Properties predicted by machine learning for materials that may not exist.

[ML-r2SCAN] monoclinic Ca2Mg3Si5As10 (space group Pc, #7), at 300 K: median free path (heat carriers) = 27 nm
[ML-r2SCAN] NaSbO2 (space group P63/mmc), at 300 K: median free path (heat carriers) = 17 nm
[ML-r²SCAN+rVV10] Sc2Ge2SeS4 (space group P-3m1), at 300 K: median free path (heat carriers) = 18 nm
[ML-r²SCAN+rVV10] monoclinic calcium yttrium hafnium selenide (CaY2HfSe6) (space group P21/c, #14), at 300 K: median free path (heat carriers) = 19 nm